## W$_{32}$P$_{42}$Fe$_{26}$ glass
ML-r²SCAN results
remark: a learned potential made the glass
formation energy: -0.08 eV/atom

## As$_{39}$Si$_{16}$Se$_{45}$ glass
ML-r2SCAN+rVV10 results
remark: a learned potential made the glass
formation energy: -0.15 eV/atom

## W$_{73}$Zr$_{17}$Ni$_{10}$ glass
ML-r²SCAN results
remark: a learned potential made the glass
formation energy: 0.31 eV/atom

## amorphous Ta48Bi39Ti13 oxide
ML-r2SCAN+rVV10 results
remark: a learned potential made the glass
formation energy: -2.55 eV/atom